Estimates for ideal, clean interfaces

With ML-estimated r2SCAN+rVV10, we obtain for TiNiSn (110)/LaCuOS (001) a work of separation of 2.37 J m-2.
With ML-estimated r2SCAN+rVV10, we obtain for Zn (0001) deposited on NaCl (001) (remark: this method failed a lab check: a work of adhesion's change between two substrates) a work of separation of 0.28 J m-2.
With ML-estimated r2SCAN+rVV10, we obtain for Cr(110) on BeO(10−10) (wurtzite structure) (remark: this method failed a lab check: a work of adhesion's change between two substrates) a work of separation of 1.4 J m-2.
Calculations on Ru (10-10)/PtS (110) with ML-estimated r2SCAN+rVV10 (remark: this method failed a lab check: work of separation) yield a work of separation of 3.04 J m-2.
With ML-estimated r2SCAN+rVV10, we obtain for SrGa4 (101)/Cs2TeCl6 (110) (remark: this method failed a lab check: work of separation) a work of separation of 1.21 J m-2.
Calculations on CoPt (001)/CoSi (100) with ML-estimated r2SCAN+rVV10 yield a work of separation of 3.8 J m-2.
With ML-estimated r2SCAN+rVV10, we obtain for Ni3Sn4 (100)/Bi2GeO5 (100) (remark: this method failed a lab check: work of separation) a work of separation of 1.26 J m-2.
Calculations on Pd (111) deposited on Ca-terminated CaSnO3 (010) with ML-estimated r2SCAN+rVV10 (remark: this method failed a lab check: a work of adhesion's change between two substrates) yield a work of separation of 1.18 J m-2.
With ML-estimated r2SCAN+rVV10, we obtain for SrHg (100)/NbGa3 (112) a work of separation of 1.82 J m-2.
With ML-estimated r2SCAN+rVV10, we obtain for ScAl3 (110)/RbErS2 (10-14) (remark: this method failed a lab check: work of separation) a work of separation of 0.96 J m-2.
With ML-estimated r2SCAN+rVV10, we obtain for P4/nmm CuMnAs(001) on F-43m GaSb(100) (remark: this method failed a lab check: work of separation) a work of separation of 1.85 J m-2.
Calculations on Cmcm BaPd(111) on Ibam Ba2ZnAs2(110) with ML-estimated r2SCAN+rVV10 (remark: this method failed a lab check: work of separation) yield a work of separation of 0.77 J m-2.
With ML-estimated r2SCAN+rVV10, we obtain for W (110) deposited on Na2O (111) (remark: this method failed a lab check: a work of adhesion's change between two substrates) a work of separation of 0.53 J m-2.
Calculations on HoHg (111)/RbYS2 (10-14) with ML-estimated r2SCAN+rVV10 (remark: this method failed a lab check: work of separation) yield a work of separation of 1.08 J m-2.
With ML-estimated r2SCAN+rVV10, we obtain for Ni (001) deposited on Mo5Si3 (101) (remark: this method has passed no lab check, and failed one on pairs that react) a work of separation of 4.46 J m-2.
With ML-estimated r2SCAN+rVV10, we obtain for tetragonal PbTiO3 (100)/KMgF3 (110) a work of separation of 1.36 J m-2.